# Surrogate-model predictions for materials that may not exist (not calculations)

Calculations on intermetallic Sc<sub>2</sub>Rh<sub>3</sub>Hf<sub>9</sub>(001) [#15] with ML-r2SCAN meta-GGA yield a surface energy per unit area of 1.9 J/m².